Estimates, from a fitted model

MgGeTe3As4 displays an ML-estimated band gap energy of 0.65 eV.
Sm2O2.7S0.3 [#12] displays an ML-estimated band gap energy of 4.15 eV.
NaTa0.84Nb0.16O3 displays an ML-estimated band gap energy of 3.18 eV.
Cs3GeTe2.76Se0.24 [#15] displays an ML-estimated band gap energy of 1.95 eV.
CsPbI1.54Br1.46 displays an ML-estimated band gap energy of 2.19 eV.
MnP2 displays an ML-estimated band gap energy of 0.25 eV.
SrCa0.15Cd0.85O2 displays an ML-estimated band gap energy of 3.77 eV.
Tl3Fe2Se4 displays an ML-estimated band gap energy of 0.51 eV.